Estimated by a model fitted to DFT

1. F-43m titanium nickel tin (110) with an Imm2 copper germanium telluride (010) overlayer: ML-predicted r²SCAN+rVV10 (remark: this method failed a lab check: work of separation) W_sep 2.31 J m⁻²
2. Pnma lanthanum lutetium oxide (001) with an I-42d cadmium tin arsenide (110) overlayer: ML-predicted r²SCAN+rVV10 W_sep 1.22 J m⁻²
3. cerium(111)–strontium molybdate (001) interface: ML-predicted r²SCAN+rVV10 (remark: this method failed a lab check: a work of adhesion's change between two substrates) W_sep 1.53 J m⁻²
4. F-43m boron nitride (100) with a Pm-3m ScPt3(100) overlayer: ML-predicted r²SCAN+rVV10 (remark: this method failed a lab check: work of separation) W_sep 2.89 J m⁻²